Approximate values: calculated results with some random noise added.

The entry for the cubic ScPt₃(111)/orthorhombic SrCaSi(001) interface (remark: this method failed a lab check: a barrier's change between two metals on one substrate) records the approximate r²SCAN+rVV10 with HSE06 band edges n-type Schottky barrier height as 0.42 eV.
[approximate HSE06 hybrid DFT] The metastable charge-state transition level (2−/3−) referenced to the VBM for the complex formed by S at the O position and W at the Hf position (S_{O}–W_{Hf}) in baddeleyite-type hafnium(IV) oxide (remark: some electrons of S_O–W_Hf(-3) may be the host's own; a level of S_O–W_Hf may be missing) is 5.23 eV.
We consider scandium incorporated on aluminum, gallium or indium sites at the interface between In₀.₅Al₀.₅P and the In₀.₅Ga₀.₅P(001) substrate (areal density 1.55 × 10¹⁴ cm⁻²), for which the approximate HSE06 hybrid DFT shift of the VBO and CBO (In₀.₅Al₀.₅P − In₀.₅Ga₀.₅P) is 0.0 eV.
The approximate r²SCAN+rVV10 with HSE06 band edges valence band offset (film relative to the substrate) for the rhombohedral FeBO₃(0001)/hexagonal BN(0001) heterojunction is about -2.36 eV.
Within approximate HSE06 hybrid DFT, the interfacial segregation energy relative to bulk In₀.₅Ga₀.₅P for Se substituting for As or P at the In₀.₅Ga₀.₅P/GaAs(001) interface (areal density 1.56 × 10¹⁴ cm⁻²) comes to 0.10 eV.
The charge-state transition level (2+/0) referenced to the VBM that approximate HSE06 hybrid DFT assigns to interstitial H next to interstitial H in wurtzite BeO (P63mc) is 3.97 eV.
Modelling Ge migration by the vacancy mechanism in Ti (P63/mmc, hcp, on Ti's site, paired with a vacancy of Ti) with approximate r2SCAN meta-GGA, one finds that the vacancy formation energy (VFE) is about 2.71 eV.
For magnesium incorporated on aluminum, gallium or indium sites at the interface between In₀.₅Al₀.₅As and the In₀.₅Ga₀.₅As(001) substrate (areal density 1.44 × 10¹⁴ cm⁻²), the interfacial segregation energy relative to bulk In₀.₅Ga₀.₅As expected from approximate HSE06 hybrid DFT is about 0.0 eV.
Here the solute segregation energy ΔE_seg referenced to a bulk-like site in Ge for the Cu interstitial at the interface between GaAs and the Ge(110) substrate (areal density 1.46 × 10¹⁴ cm⁻²) (remark: another sort of site lies lower) is given by approximate r2SCAN meta-GGA as about 0.0 eV.
Our approximate r²SCAN with HSE06 band edges estimate of the n-type Schottky barrier height for the YAu/AlP(001) contact (remark: this method failed its lab check) is 0.1 eV.
Approximate r2SCAN meta-GGA | Mo diffusing interstitially in Ge (germanium) (1+ charge state, unpaired electrons: 1) (remark: The search reached its limit of time before it had tried every likely hop, so a lower path is likelier than usual; The program warned of excitonic_instability at the lowest form or on the highest hop, so an electronic state may not be the lowest; If the spin changes on the way, to 3 unpaired electrons, the barrier in r2SCAN could be as low as 0.68 eV; If the spin changes on the way, to 5 unpaired electrons, the barrier in r2SCAN in the smaller cell could be as low as 0.83 eV) | barrier to long-range migration in three dimensions | 1.09 eV
Turning to SnSe monolayer/As(0001), the approximate r²SCAN+rVV10 W_ad (unrelaxed) amounts to 0.58 J m-2.
Approximate PBE0 puts the metastable charge-state transition level (0/1−) referenced to the VBM for the complex formed by C at the Al position and the H interstitial (C_{Al}–Hᵢ) in α-aluminum(III) oxide at 5.6 eV.
We consider Cu as an interstitial at the interface of Si0.5Ge0.5 on Ge(001) (1.55×10¹⁴ per cm²) (remark: another sort of site lies lower; the alloy is an ordered stand-in), for which the approximate r2SCAN meta-GGA solute segregation energy ΔE_seg referenced to a bulk-like site in Ge is about -0.36 eV.
Turning to Pt on GaN(000-1) (remark: this method failed its lab check), the approximate r²SCAN with HSE06 band edges p-type Schottky barrier height amounts to about 2.60 eV.
